Values estimated by a neural network for possibly hypothetical materials

We ran ML-r²SCAN shifted to the HSE06 gap on Pb2TlFr2F7 (No. 139) and found that its refractive index at 589 nm (along c) is 1.77.
We ran ML-r²SCAN+U shifted to the HSE06 gap on Lu2CuFeO5 (R3m) and found that its refractive index at 589 nm (along c) is 2.19.
We ran ML-r²SCAN+rVV10 shifted to the HSE06 gap on Ac2GeBr2 (No. 164) and found that its refractive index at 589 nm (along c) is 3.12.
When BiYO2S (No. 156) is calculated with ML-r²SCAN shifted to the HSE06 gap + spin-orbit coupling, the refractive index at 589 nm (along c) is 2.81.
We ran ML-r²SCAN+rVV10 shifted to the HSE06 gap on YAs7O8F8 (No. 9) and found that its refractive index at 589 nm (along c) is 1.74.
When Ti2CaMgN4 (No. 99) is calculated with ML-r²SCAN shifted to the HSE06 gap, the refractive index at 589 nm (along c) is 2.91.
When LaAlOTe2 (P4/nmm) is calculated with ML-r²SCAN+rVV10 shifted to the HSE06 gap, the refractive index at 589 nm (along c) is 3.03.
When PtZnCsF5 (No. 2) is calculated with ML-r²SCAN shifted to the HSE06 gap, the refractive index at 589 nm (along c) is 1.64.
When IrCs2OI5 (No. 107) is calculated with ML-r²SCAN+rVV10 shifted to the HSE06 gap, the refractive index at 589 nm (along c) is 2.45.
We ran ML-r²SCAN shifted to the HSE06 gap on Li3CrH2O2 (Cmmm) and found that its refractive index at 589 nm (along c) is 1.92.
When InSr3As3 (No. 64) is calculated with ML-r²SCAN+rVV10 shifted to the HSE06 gap, the refractive index at 589 nm (along c) is 3.53.
We ran ML-r²SCAN shifted to the HSE06 gap + spin-orbit coupling on NpYLi2O6 (No. 2) and found that its refractive index at 589 nm (along c) is 2.15.